Approximate values: calculated results with some random noise added.

For the Al0.25Ga0.75N/GaN(0001) heterojunction, the valence-band offset (Al0.25Ga0.75N minus GaN) at the approximate hybrid DFT (HSE06) level of theory is about 0.0 eV.
We consider vacancy-assisted diffusion of substitutional Ni on Zn sites in zinc telluride (ZnTe) (q = -2, unpaired electrons: 2), for which the approximate DFT (r2SCAN) highest saddle-point energy for solute jumps is 0.67 eV.
For reference, the approximate hybrid DFT (HSE06) metastable trap depth E_c − E_t (2+/+) for the As-vacancy pair (AsN–VN) in gallium nitride (GaN) is 2.59 eV.
Entry for the Au(100)/single-layer SnO junction: approximate r2SCAN+rVV10 unrelaxed work of adhesion = 1.2 J m⁻².
Approximate DFT (r2SCAN) | the Si-vacancy pair (SiGe–VO) in alpha-quartz GeO2 (P3121) (remark: Si_Ge–v_O(+2) may not be converged) | trap level E_t − E_v (2+/0) | about 2.10 eV
